* tetragonal TaMoN [P4/nmm, no. 129], neutral N vacancy (VN), N-rich limit: ML-DFT-r2SCAN defect formation energy 3.11 eV
* monoclinic Hf5Ti7O24 [Pc, no. 7], neutral Hf vacancy (VHf), Hf-rich limit: ML-DFT-r2SCAN defect formation energy 15.17 eV
* LaMnSbO [P4/nmm], neutral O vacancy, O-rich: ML-DFT-r2SCAN defect formation energy 6.46 eV
* La4YAg5 [P4/mmm], neutral Y vacancy, Y-rich: ML-DFT-r2SCAN defect formation energy 1.85 eV
* hexagonal Mo3SiC2 [P63/mmc, no. 194], neutral C vacancy (VC), C-rich limit: ML-DFT-r2SCAN defect formation energy -0.37 eV
* orthorhombic Be2(BO3)F [Pbca, no. 61], neutral B vacancy (VB), B-rich limit: ML-DFT-r2SCAN defect formation energy 11.03 eV
* tetragonal La2Te [I4/mmm, no. 139], neutral Te vacancy (VTe), Te-rich limit: ML-DFT-r2SCAN defect formation energy 4.72 eV
* tetragonal CrIr2O7 [P4/nmm, no. 129], neutral Ir vacancy (VIr), Ir-rich limit: ML-DFT-r2SCAN defect formation energy 4.42 eV
* orthorhombic FeAsO4 (iron(III) arsenate) [Cmcm, no. 63], neutral As vacancy (VAs), As-rich limit: ML-r²SCAN+U defect formation energy 8.44 eV
* trigonal NaSb35N36 [P3m1, no. 156], neutral N vacancy (VN), N-rich limit: ML-DFT-r2SCAN defect formation energy 0.01 eV
* Ge3WO6 [C2/c], neutral O vacancy, O-rich: ML-r²SCAN+rVV10 defect formation energy 4.22 eV
* triclinic Sc4AgSb9Te20 [P1, no. 1], neutral Te vacancy (VTe), Te-rich limit: ML-r²SCAN+rVV10 defect formation energy 1.20 eV
* ZnCu3 [I4/mmm], neutral Cu vacancy, Cu-rich: ML-DFT-r2SCAN defect formation energy 0.91 eV
* rhombohedral FeGeO3 (iron metagermanate) [R-3, no. 148], neutral O vacancy (VO), O-rich limit: ML-r²SCAN+U defect formation energy 4.64 eV
* tetragonal NbPd6Tl [P4/mmm, no. 123], neutral Nb vacancy (VNb), Nb-rich limit: ML-DFT-r2SCAN defect formation energy 2.70 eV
* rhombohedral YSc2Au4In [R-3m, no. 166], neutral In vacancy (VIn), In-rich limit: ML-DFT-r2SCAN defect formation energy 1.77 eV
* tetragonal Ba3Ta2N5F2 [I4/mmm, no. 139], neutral F vacancy (VF), F-rich limit: ML-DFT-r2SCAN defect formation energy 6.20 eV
* ScSF [P4/nmm], neutral F vacancy, F-rich: ML-DFT-r2SCAN defect formation energy 5.59 eV
* cubic Mo3Zn2C [P4132, no. 213], neutral C vacancy (VC), C-rich limit: ML-DFT-r2SCAN defect formation energy 0.99 eV
* Ba3Hg3Ge4O14 [P2/c], neutral O vacancy, O-rich: ML-r²SCAN+U defect formation energy 2.20 eV
* orthorhombic CsAsZnSe3 [Cmcm, no. 63], neutral Se vacancy (VSe), Se-rich limit: ML-r²SCAN+rVV10 defect formation energy 1.63 eV
* tetragonal Cu2MnSiTe4 [I-42m, no. 121], neutral Te vacancy (VTe), Te-rich limit: ML-r²SCAN+rVV10 defect formation energy 2.56 eV
* SrPdPtGa [F-43m], neutral Pt vacancy, Pt-rich: ML-DFT-r2SCAN defect formation energy 0.39 eV
* tetragonal Ba2AsBiO6 [I4/m, no. 87], neutral As vacancy (VAs), As-rich limit: ML-DFT-r2SCAN defect formation energy 7.54 eV